Surrogate-model predictions

We ran ML-r2SCAN+rVV10 on GaS(0001) on TiS3(10-1) and found that its work of interfacial separation is 0.29 J/m².
When BeS(110) on MgCN2(01-12) is calculated with ML-r2SCAN+rVV10, the work of interfacial separation is 0.37 J/m².